Machine-learning estimates, not calculations

Within ML-HSE06, a nearest-neighbor pair of interstitial lithium and a missing carbon atom in 4H-SiC (P63mc) (remark: shallow levels aren't counted) is found to have a transition level above valence band (+2/+1) of 1.06 eV.

The In_Ga-Ni_Ga complex in β-Ga2O3 was studied in surrogate HSE06 (remark: shallow levels aren't counted), where its +1/0 level relative to the VBM equals 1.07 eV.

The 1NN complex of Cr at an interstitial site with the Ag_Si substitutional defect in diamond cubic Si (Fd-3m) was studied in ML-HSE06 (remark: shallow levels aren't counted), where its ε(0/-1) − E_V equals 0.89 eV.

One W atom in place of a host Hf atom immediately neighbouring a vacancy on the O sublattice in HfO2 (Pca21) was studied in ML-estimated HSE06 (remark: shallow levels aren't counted), where its ε(+4/+3) − E_V equals 2.64 eV.

Si on Al's site next to interstitial Al in wurtzite AlN was studied in ML-predicted HSE06 (remark: shallow levels aren't counted), where its E(0/-2) − E_VBM equals 5.38 eV.

A complex of gallium at an oxygen site and germanium replacing an aluminum atom in theta-Al2O3 (C2/m) was studied in ML-estimated HSE06 (remark: shallow levels aren't counted), where its (+6/+4) level measured from the valence band maximum equals 0.56 eV.

Within estimated HSE06, the nearest-neighbour configuration of the Ba-on-Zr substitution and Mg at a site normally held by Zr in monoclinic ZrO2 (remark: shallow levels aren't counted) is found to have a transition level above valence band (-2/-4) of 2.48 eV.

Within ML-predicted HSE06, one Ba atom in place of a host Si atom paired with a single P atom replacing Si at nearest-neighbour distance in beta-Si3N4 (P63/m) (remark: shallow levels aren't counted) is found to have a (-1/-3) level measured from the valence band maximum of 4.86 eV.

The La_Ga-F_i pair in alpha-GaN was studied in ML-HSE06 (remark: shallow levels aren't counted), where its location of ε(0/-1) above the valence band edge equals 0.8 eV.

Within ML-estimated HSE06, Na on Zn's site next to P on O's site in wurtzite ZnO (remark: shallow levels aren't counted) is found to have a +6/+5 level, VBM-referenced of 0.07 eV.

S at a site normally held by O adjacent to F at a site normally held by O in rock-salt MgO was studied in ML-estimated HSE06 (remark: shallow levels aren't counted), where its transition level above valence band (+3/+1) equals 0.24 eV.

As on Si's site next to Sc on Si's site in α-quartz SiO2 was studied in ML-estimated HSE06 (remark: shallow levels aren't counted), where its transition level above valence band (0/-2) equals 5.36 eV.